Within ML-r2SCAN meta-GGA, a Ru3Cu gate on a-HfO2 (remark: a learned potential made the glass; this method failed a lab check) is found to have an effective work function of 4.28 eV. Within ML-r2SCAN meta-GGA, C2 In1 Ta1 Ti2 (P63/mmc, #194) is found to have an average linear thermal expansion coefficient at 300 K of 6.7 ×10⁻⁶ K⁻¹. Cl6 Er1 K2 Na1 (Fm-3m, #225) was studied in ML-r2SCAN+rVV10 (remark: without LO-TO splitting), where its highest Γ-point phonon frequency equals 311 cm⁻¹. Within ML-r2SCAN meta-GGA, the As3 Bi2 Cd1 In2 Sr1 (001) surface (I4/m, #87) is found to have a surface energy of 0.39 J/m2. Within ML-r2SCAN+rVV10, double perovskite Sr2YBiO6 is found to have a shear modulus μ of 71 GPa. Within ML-r2SCAN meta-GGA, the Rh1 Ti1 (001) surface (Pmma, #51) is found to have a ΔE_C* (r2SCAN) of 1.69 eV. F12 Pd6 Zr1 (P-1, #2) was studied in ML-HSE06 hybrid DFT, where its electronic part of the relative permittivity (εel) equals 3.90. Within ML-r2SCAN+rVV10, Cu1 K1 Np1 O4 (P4/nmm, #129) is found to have an estimated bandgap energy of 0.46 eV. amorphous Sb39Pa28Ga25W8 oxide was studied in ML-r2SCAN meta-GGA (remark: a learned potential made the glass), where its static relative permittivity equals 14.6. Within ML-HSE06 hybrid DFT, CrPO4·H2O (C2/c, #15) is found to have an estimated bandgap energy of 4.47 eV. Within ML-r2SCAN meta-GGA, hydrogen in titanium at 800 K is found to have a segregation free energy at grain boundaries (ΔF_seg) of 0.01 eV. Within ML-r2SCAN+rVV10 with HSE06 band edges, Ni(In) in indium phosphide (F-43m, #216) (remark: further charges may be stable) is found to have an ε(0/-) − Ev of 0.59 eV.